Machine-learning estimates, not calculations

Q: What does ML-estimated HSE06 give for Bi on C's site next to interstitial Fe in 3C-SiC (F-43m)?
A: The pairing energy (Bi_C⁺ + Feᵢ⁺ ⇌ (Bi_C–Feᵢ)²⁺, isolated defects minus complex) is -0.27 eV.